a-In–Ge–Se (32 at.% In, 30 at.% Ge and 38 at.% Se) by ML-r2SCAN+rVV10 (remark: a learned potential made the glass) => formation energy -0.27 eV/atom
RuTa–ZrO2 interface, interfacial oxygen 2 nm⁻² by ML-r2SCAN meta-GGA (remark: a learned potential made the glass) => unrelaxed work of separation 3.58 J/m²
Sn5Te20Pt2Au3 in P1 by ML-r2SCAN meta-GGA => plasma frequency 1.65 eV
tetragonal InNaF4 in I4/mcm, No. 140, indium-site vacancy, in the growth that favours it most by ML-r2SCAN with HSE06 band edges (remark: further charges may be stable) => formation energy with Fermi level in mid gap 3.87 eV
monoclinic C20H32O6 in C2, No. 5 by ML-r2SCAN meta-GGA (remark: without LO-TO splitting) => highest zone-center phonon 3149 cm-1
NiRu on amorphous HfSiO4 by ML-r2SCAN meta-GGA (remark: a learned potential made the glass; this method failed a lab check) => effective work function 4.60 eV
trigonal Pd4Ti12Hf4N11 in P-3, No. 147 by ML-DFT (PBEsol) => estimated band gap 0.00 eV
rhombohedral Mo4SnMg5Y6As6 in R-3m, No. 166 by ML-r2SCAN meta-GGA => plasma frequency 2.02 eV
orthorhombic Ga2Y3GeSi in Imm2, No. 44 by ML-r2SCAN meta-GGA => plasma frequency 3.21 eV
crystalline Ta3ZrN4–Al2O3 interface, interfacial oxygen 4.5 nm⁻² by ML-r2SCAN meta-GGA (remark: a learned potential made the glass; this method failed a lab check) => effective work function 4.78 eV
a-SiSrTaOx (Si:Sr:Ta = 59:35:6) by ML-r2SCAN meta-GGA (remark: a learned potential made the glass) => formation energy -3.08 eV/atom
ScB2 on Si(001), with segregated O by ML-r2SCAN meta-GGA => interface energy 0.35 J/m²
amorphous Si70Ti24Al6 oxide by ML-r2SCAN with HSE06's shift (remark: a learned potential made the glass; this method failed a lab check) => estimated Tauc gap 4.79 eV
trigonal Ca2SrP2 in P-3m1, No. 164, (0001)-oriented surface, from the bulk band edges by ML-r2SCAN+rVV10 => ionization potential 3.00 eV
cubic TiPd2Sc in Fm-3m, No. 225 by ML-r2SCAN meta-GGA => resistivity at 300 K 49 μΩ cm
interface of InxGa1−xN (x = 0.0625) with AlxGa1−xN (x = 0.6875) on Cd0.25Zn0.75O(0001) by ML-HSE06+SOC (remark: this method failed a lab check) => hole barrier from the first layer into the second 0.30 eV